| Crystal | Space group | Theory | Result |
|---|---|---|---|
| C<sub>17</sub>H<sub>13</sub>ClN<sub>4</sub>O<sub>2</sub>S | P-1 | ML-r²SCAN+rVV10 | estimated VBM–CBM gap 2.57 eV |
| ThRh<sub>3</sub>As<sub>2</sub> | C2/m | ML-r2SCAN meta-GGA | shear modulus 66 GPa |